compound, space group, system, theory, result
Cd4HgTe5, I-4, (120) surface, an ML model of the study of adsorption in HSE06+D4 (starting from r2SCAN+rVV10's structures), ΔE_ads of S (HSE06-D4) 0.6 eV
orthorhombic MgCo₂Ge₂ (001), Cmcm, -, ML-RPBE, CH₃ adsorption energy (RPBE) 0.6 eV
monoclinic GaWN₃ (112̄), Cc, -, an ML model of the study of adsorption in HSE06 (starting from r2SCAN's structures), E_ads(H) from HSE06 -1.1 eV
orthorhombic PtGaSi₂ (110), Pmc2₁, -, ML-DFT (r2SCAN), hydrogen adsorption energy calculated with the r²SCAN functional -0.6 eV
monoclinic Pt₄AgNi (001), C2/m, -, ML-DFT (r2SCAN), carbon adsorption energy calculated with the r²SCAN functional 3.8 eV
rhombohedral PtSnAl (0001), R3̄m, -, ML-RPBE, E_ads(H) from RPBE 0.3 eV
cubic Fe₃Si (111), Pm3̄m, -, ML-DFT (r2SCAN), fluorine adsorption energy calculated with the r²SCAN functional -1.0 eV
monoclinic Y₂Mn₃Si₅ (010), Cm, -, ML-RPBE, E_ads(O) from RPBE -1.6 eV